Crystal  Symmetry  Theory  Result
SnTiRa2P4O16  No. 14  ML-r²SCAN shifted to the HSE06 gap  direct-transition absorption coefficient α(589 nm) 0.0 per μm
Pt2Mg4Y5  No. 55  ML-r2SCAN meta-GGA  density of states at the Fermi level 0.83 per eV per atom